Properties predicted by machine learning for possibly hypothetical materials (not simulated directly):

Re (0001)/single-layer antimonene by ML-r2SCAN+rVV10 with HSE06 band edges (remark: this method failed a lab check) => n-type barrier height 0.76 eV
Mo (100)/single-layer PtTe<sub>2</sub> by ML-r2SCAN+rVV10 with HSE06 band edges (remark: this method failed a lab check) => n-type barrier height 1.16 eV